Learned estimates of DFT results for materials that may not exist:

| compound | symmetry | case | theory | remark | result |
|---|---|---|---|---|---|
| C<sub>12</sub>H<sub>22</sub>N<sub>10</sub>O<sub>8</sub> | P-1 | absolute temperature 300 K | ML-r2SCAN+rVV10 | - | κ<sub>lat</sub> without phonon-isotope scattering 1.95 W/m-K |
| HfTe2 | R-3m | - | ML-r2SCAN | - | room-temperature resistivity 80 μΩ-cm |
| Nb<sub>3</sub>Cr<sub>2</sub>Ru | P4/mmm | (101) slab | ML-r2SCAN | - | specific surface energy 2.75 J m⁻² |
| a-SiO<sub>2</sub>/a-HfO<sub>2</sub> interface with Lu–Rb oxide interlayer (cation ratio 75:25) | - | - | ML-r2SCAN | a learned potential made the glass; this method failed a lab check; the HfO2 is largely crystalline | threshold voltage shift -0.685 V |
| Y<sub>3</sub>C<sub>4</sub>I<sub>2</sub> | C2/m | (001) slab | ML-r2SCAN+D4 | - | work function Φ 3.90 eV |
| BaY<sub>2</sub>Hf<sub>4</sub>S<sub>12</sub> | C2/m | - | ML-r2SCAN+rVV10 | without LO-TO splitting | top zone-centre optical mode 348 cm-1 |
| C15H15ClO6 | P21 | - | ML-PBE0 | without LO-TO splitting | top zone-centre optical mode 3303 cm-1 |
| Ba<sub>2</sub>TiOF<sub>6</sub> | P-1 | - | ML-PBEsol+U | - | static dielectric constant κ 12.0 |
| LaMgAuIn | F-43m | - | ML-r2SCAN | - | plasma energy 5.37 eV |
| LaMg<sub>2</sub>Pt<sub>3</sub> | P6/mmm | - | ML-r2SCAN | - | plasma energy 5.14 eV |
| MgCo<sub>2</sub>B<sub>2</sub> | I4/mmm | - | ML-r2SCAN | - | rigidity modulus 118 GPa |
| amorphous Hf65Zr32Si3 oxide | - | - | ML-r2SCAN+rVV10 | a learned potential made the glass | mass density ρ<sub>m</sub> 8.02 g/cm³ |
| MgAl<sub>2</sub>O<sub>4</sub> (magnesium aluminate) | Fd-3m | H<sub>i</sub>, growth conditions giving the lowest defect formation energy | ML-r2SCAN with HSE06 band edges | further charges may be stable | formation energy with the Fermi level at midgap 2.14 eV |
| RbGeP | Cm | - | ML-HSE06 | - | static dielectric constant κ 8.6 |
| amorphous SiO2/HfO2 with an oxide layer of 75% V and 25% Mg | - | - | ML-r2SCAN | a learned potential made the glass; this method failed a lab check; the HfO2 is largely crystalline | threshold voltage shift -0.198 V |
| Li<sub>4</sub>BeF<sub>6</sub> | P-1 | - | ML-r2SCAN | without LO-TO splitting | top zone-centre optical mode 859 cm-1 |
| Sc<sub>3</sub>In/CdZnTe<sub>2</sub> (110) | - | - | ML-r2SCAN | - | interfacial energy σ -0.62 J m⁻² |
| Ni4Au2Sn7 | C2/m | - | ML-r2SCAN | - | estimated electronic band gap 0.00 eV |
| hexagonal CdSe (10-10)/cubic BaZrO<sub>3</sub> (110) interface | - | - | ML-r2SCAN+rVV10 with HSE06 band edges | - | valence band step from BaZrO<sub>3</sub> to CdSe 1.62 eV |
| HfSiO4 | I41/amd | Si on Hf's site | ML-r2SCAN with HSE06 band edges | further charges may be stable | (-/0) acceptor level above the valence band 5.33 eV |
| TlSnCrF6 | P-31c | - | ML-r2SCAN+U | - | rigidity modulus 11.4 GPa |
| NaTl<sub>2</sub>PaS<sub>4</sub> | P2/m | - | ML-r2SCAN+rVV10 | - | CBM effective mass 4.0 m_e |
| columbite CaNb<sub>2</sub>O<sub>6</sub> (010)/monoclinic ScAl<sub>3</sub>N<sub>4</sub> (010) [wurtzite (11-20)] | - | - | ML-r2SCAN+rVV10 | this method failed a lab check | ideal work of separation 2.51 J m⁻² |
| Ge<sub>0.66</sub>Zr<sub>0.16</sub>Ti<sub>0.1</sub>Bi<sub>0.08</sub>O<sub>1.96</sub> glass | - | - | ML-r2SCAN+rVV10 | a learned potential made the glass | mass density ρ<sub>m</sub> 4.43 g/cm³ |